Rough figures, taken from calculations and perturbed at random

crystal, symmetry, case, method, remark, result
bixbyite In2O3, -, N on O's site next to Sn on In's site, approximate HSE06, -, (+2/+1) level measured from the valence band maximum 1.5 eV
HfZrO4, Pc, "complex of substitutional magnesium on the hafnium sublattice and strontium at a hafnium site, an ordered alloy", approximate HSE06, the host may rearrange around Mg_Hf–Sr_Hf(-2), binding energy of the pair in charge state -2 0.97 eV